Surrogate-model predictions

{"formula": "ZnSe", "case": "Ni on the Zn site paired with a Zn vacancy in charge state -2, zinc-blende", "xc": "ML-r2SCAN", "hopping barrier for long-range diffusion [eV]": 1.37}
{"formula": "SiC", "sg": "P63mc", "case": "Sc(Si) diffusing via V(Si) in charge state -3, 4H", "xc": "surrogate r2SCAN", "rate-limiting migration barrier [eV]": 3.55}